A fitted model's guesses for possibly hypothetical materials (not first-principles results):

Li2Mn6O13 [C2/m, No. 12], temp. 300 K | ML-r²SCAN | lattice thermal conductivity: 19.6 W/(m K)
NaClF4 [I4/mcm, No. 140], temp. 300 K | ML-r²SCAN | lattice thermal conductivity: 2.05 W/(m K)
NASICON-type Na3Fe2(PO4)3 [C2/c, No. 15], temp. 300 K | ML-r²SCAN | lattice thermal conductivity: 1.93 W/(m K)
BiRhF6 [R-3, No. 148], temp. 300 K | ML-r²SCAN+U | lattice thermal conductivity: 2.88 W/(m K)